Estimates, from a fitted model

For each compound: ML-estimated elastic constant C12 [GPa]; ML-estimated atomic volume Ω [Å³/atom]; ML-estimated linear coefficient of thermal expansion [10⁻⁶/K]
As3 Cl3 Hg10 I1 Se12: 21 27 23
Fm-3m CrCoO: 130 10.3 12
Cs2 Cu1 F8 Sr2: 27 18.3 19
Fe2.925Ca0.081Mg0.069Al1.9Ti1.8Si1.2O12: 130 10.0 6.2